Machine-learning estimates, not calculations

According to ML-r²SCAN+rVV10, Fd-3m LaNi2(111) on P6322 BaAl2O4(0001) (remark: this method failed a lab check: work of separation) has a work of separation (WoS) of 2.47 J/m2.
According to ML-r²SCAN+rVV10, P42/mnm IrO2(110) on Im-3m K(110) has a work of separation (WoS) of 1.87 J/m2.
At the ML-r²SCAN+rVV10 level, Ag(001) bonded to Ti-ended Ti2GaC(0001) (211 MAX type) (remark: this method has passed no lab check, and failed one on pairs that react) shows an interfacial cleavage energy of 3.32 J/m2.
At the ML-r²SCAN+rVV10 level, a hexagonal Mo2GaC(0001)/tetragonal CuInS2(110) stack (remark: this method failed a lab check: work of separation) shows a work of separation (WoS) of 2.96 J/m2.
At the ML-r²SCAN+rVV10 level, Pn-3m Ag2O(100) on Fm-3m RbBr(100) shows a work of separation (WoS) of 0.81 J/m2.
According to ML-r²SCAN+rVV10, a monoclinic MoO2(10-1)/orthorhombic Ta3N5(001) stack (remark: this method failed a lab check: work of separation) has a work of separation (WoS) of 1.34 J/m2.
According to ML-r²SCAN+rVV10, Im-3m W(110) on Fmmm Cs2P3(111) (remark: this method failed a lab check: work of separation) has a work of separation (WoS) of 1.45 J/m2.
According to ML-r²SCAN+rVV10, Im-3m Fe(111) on Fm-3m LiF(100) (remark: this method failed a lab check: work of separation) has a work of separation (WoS) of 0.39 J/m2.
According to ML-r²SCAN+rVV10, a hexagonal MoC(10-10)/α-SrTa2O6(100) stack (remark: this method failed a lab check: work of separation) has a work of separation (WoS) of 0.77 J/m2.
According to ML-r²SCAN+rVV10, a hexagonal Sc5Si3(0001)/α-Ga(100) stack has a work of separation (WoS) of 2.89 J/m2.
At the ML-r²SCAN+rVV10 level, a monoclinic TiO(20-1)/hexagonal AuSn(0001) stack shows a work of separation (WoS) of 2.5 J/m2.
According to ML-r²SCAN+rVV10, a rhombohedral ZnSnO3(11-20)/trigonal Te(10-10) stack has a work of separation (WoS) of 0.39 J/m2.
According to ML-r²SCAN+rVV10, a cubic MgAu(110)/palmierite-type Ba3V2O8(01-12) stack (remark: this method failed a lab check: work of separation) has a work of separation (WoS) of 0.93 J/m2.
According to ML-r²SCAN+rVV10, a η′-Cu6Sn5(100)/orthorhombic InS(100) stack (remark: this method failed a lab check: work of separation) has a work of separation (WoS) of 0.56 J/m2.
At the ML-r²SCAN+rVV10 level, an orthorhombic Cu3Sn(001)/NaCl-type NaH(100) stack (remark: this method failed a lab check: work of separation) shows a work of separation (WoS) of 0.48 J/m2.
According to ML-r²SCAN+rVV10, a hexagonal SrPd5(0001)/hexagonal Dy(10-10) stack has a work of separation (WoS) of 4.02 J/m2.